According to ML-r²SCAN+U, Mn2CuNiSnPbO8 [C2/c] has a Poisson ratio (ν) of 0.33.
According to ML-r2SCAN meta-GGA, IrAs3O9 [Cc] has a Poisson ratio (ν) of 0.25.
At the ML-r2SCAN meta-GGA level, Cd4BeO5 [I4] shows a Poisson ratio (ν) of 0.34.
According to ML-r2SCAN meta-GGA, ScIn5C4 [P63/mmc] has a Poisson ratio (ν) of 0.26.
At the ML-r2SCAN meta-GGA level, La2MgCa4Zr3 [P-4m2] shows a Poisson ratio (ν) of 0.27.
At the ML-r²SCAN+rVV10 level, CuMnAu2Te4 [I-42m] shows a Poisson ratio (ν) of 0.43.
At the ML-r2SCAN meta-GGA level, Sc2InIr3 [Cmmm] shows a Poisson ratio (ν) of 0.30.
According to ML-r²SCAN+rVV10, Cd7Bi4Rh2Se16 [I-4] has a Poisson ratio (ν) of 0.36.
According to ML-r2SCAN meta-GGA, SrPdMgGa2 [I-4m2] has a Poisson ratio (ν) of 0.33.
At the ML-r2SCAN meta-GGA level, KBi2AgS4 [Cmc21] shows a Poisson ratio (ν) of 0.29.
At the ML-r2SCAN meta-GGA level, Mg2AlB4O [P-3m1] shows a Poisson ratio (ν) of 0.18.
According to ML-r2SCAN meta-GGA, Be4Al7BO16 [P1] has a Poisson ratio (ν) of 0.22.
At the ML-r2SCAN meta-GGA level, Ca3Ga3Si2 [Cmcm] shows a Poisson ratio (ν) of 0.21.
According to ML-r2SCAN meta-GGA, Ca5RhPd2 [Pbam] has a Poisson ratio (ν) of 0.30.
According to ML-r2SCAN meta-GGA, YTiAu4 [F-43m] has a Poisson ratio (ν) of 0.35.
According to ML-r2SCAN meta-GGA, Na4CaNd8Cd3O24 [P-1] has a Poisson ratio (ν) of 0.32.
At the ML-r2SCAN meta-GGA level, Ga2Be3B10 [P6/mmm] shows a Poisson ratio (ν) of 0.25.
According to ML-r2SCAN meta-GGA, MoV10 [Fd-3m] has a Poisson ratio (ν) of 0.38.
According to ML-r2SCAN meta-GGA, ScMgInAl [Pmmm] has a Poisson ratio (ν) of 0.19.
At the ML-r2SCAN meta-GGA level, NbPTe [Immm] shows a Poisson ratio (ν) of 0.25.
According to ML-r²SCAN+U, TiNiAg2Se4O16 [C2/m] has a Poisson ratio (ν) of 0.30.
At the ML-r2SCAN meta-GGA level, Sc3InO6 [R-3] shows a Poisson ratio (ν) of 0.31.
According to ML-r2SCAN meta-GGA, Sr22Ca6V3Rh6Au3 [P4/mbm] has a Poisson ratio (ν) of 0.28.
According to ML-r2SCAN meta-GGA, Ti6MnFe2AsS3N7 [R3] has a Poisson ratio (ν) of 0.27.